MoO3 (R3c, no. 161), at 300 K by ML-r2SCAN meta-GGA -> percentage share of four-phonon interactions in the scattering of heat-conducting phonons 9.5